Learned estimates of DFT results

* tetragonal Cu2ZnTiSe4(101) in I-42m: an ML model of the study of adsorption in HSE06 (starting from r²SCAN+rVV10's structures) adsorption energy of CO by HSE06 -0.76 eV